Rough figures, taken from calculations and perturbed at random.

Approximate DFT-r2SCAN three-dimensional migration energy for helium hopping between interstitial positions in rock-salt titanium mononitride (Fm$\bar{3}$m): 1.16 eV.
Note on zinc hopping between interstitial positions in zinc-blende gallium(III) arsenide (F$\bar{4}$3m, neutral charge state): three-dimensional migration energy with approximate DFT-HSE06 is 1.5 eV.
Note that the approximate DFT-r2SCAN migration barrier E$_{m}$ in the [0 0 1] direction for cobalt hopping between interstitial positions in polar orthorhombic hafnia (Pca2$_{1}$, 3+ charge state) (remark: At the highest saddle the closed shell isn't the lowest electronic state; If the spin changes on the way, to 4 unpaired electrons, the barrier in r2SCAN could be as low as 2.86 eV; If the spin changes on the way, to 4 unpaired electrons, the barrier in HSE06 could be as low as 2.84 eV; If the spin changes on the way, to 2 unpaired electrons, the barrier in r2SCAN in the smaller cell could be as low as 3.11 eV) is 3.54 eV.
The approximate DFT-HSE06 prediction for the three-dimensional migration energy of tantalum hopping between interstitial positions in diamond-cubic silicon (Fd$\bar{3}$m, neutral charge state, unpaired electrons: 1) (remark: If the spin changes on the way, to 3 unpaired electrons, the barrier in r2SCAN could be as low as 2.43 eV; If the spin changes on the way, to 3 unpaired electrons, the barrier in HSE06 could be as low as 2.36 eV) is about 2.85 eV.
The approximate DFT-r2SCAN functional places the three-dimensional migration energy for vacancy-assisted diffusion of substitutional indium on tantalum sites in bcc tantalum metal (Im$\bar{3}$m) at about 0.87 eV.
Approximate DFT-r2SCAN three-dimensional migration energy for Pt migration by the interstitial mechanism in Al2O3 (R-3c, corundum, charge +2, unpaired electrons: 2) (remark: If the spin changes on the way, to 0 unpaired electrons, the barrier in r2SCAN could be as low as 1.50 eV; If the spin changes on the way, to 0 unpaired electrons, the barrier in HSE06 could be as low as 1.47 eV): about 2.54 eV.
Question: For O migration by the interstitial mechanism in AlAs (F-43m, zinc-blende, charge 0) (remark: The program warned of excitonic_instability at the lowest form or on the highest hop, so an electronic state may not be the lowest), what is the three-dimensional migration energy in approximate DFT-r2SCAN? Answer: 1.19 eV.
The approximate DFT-HSE06 result for the barrier to migration along the (0 0 1) plane of Fe migration by the interstitial mechanism in InGaAs2 (P-4m2, ordered zinc-blende, charge +1, unpaired electrons: 3) (remark: The search reached its limit of time before it had tried every likely hop, so a lower path is likelier than usual) is about 0.36 eV.
Q: What is the approximate DFT-HSE06 migration barrier E$_{m}$ in the [0 1 0] direction for C migration by the interstitial mechanism in Al2O3 (C2/m, θ-phase, charge -2)? A: 1.63 eV.
What does approximate DFT-HSE06 give for the migration barrier E$_{m}$ in the [0 1 0] direction of palladium hopping between interstitial positions in β-gallium(III) oxide (C2/m, neutral charge state)? 0.6 eV.
